Calculated results with some random noise added

4H-silicon carbide, F–P complex (F_i–P_C) by approximate HSE06 -> pairing energy for P_C⁺¹ + F_i⁻¹ ⇌ (P_C-F_i)⁰ (energy released on pairing) 0.75 eV
monoclinic hafnium dioxide in P21/c, W–La complex (WHf–LaHf) by approximate HSE06 (remark: some electrons of La_Hf–W_Hf(-4) may be the host's own; some electrons of W_Hf(-3) may be the host's own) -> pairing energy for La_Hf⁻¹ + W_Hf⁻³ ⇌ (La_Hf-W_Hf)⁻⁴ (energy released on pairing) -0.07 eV
wurtzite GaN in P63mc, Sn on Ga's site next to interstitial N by approximate HSE06 -> pairing energy for Sn_Ga⁺¹ + N_i⁻¹ ⇌ (Sn_Ga-N_i)⁰ (energy released on pairing) 0.54 eV
alpha-aluminium oxide, Y–La complex (YAl–LaAl) by approximate HSE06 -> pairing energy for La_Al⁺¹ + Y_Al⁰ ⇌ (La_Al-Y_Al)⁺¹ (energy released on pairing) 0.38 eV
diamond cubic Si in Fd-3m, As on Si's site next to As on Si's site by approximate HSE06 -> pairing energy for Fermi energy at mid-gap (energy released on pairing) -0.55 eV